Formula	Theory	Remark	eWF [eV]
Mn<sub>3</sub>Si electrode on a-SiO<sub>2</sub>	ML-r2SCAN meta-GGA	a learned potential made the glass; this method failed a lab check	4.27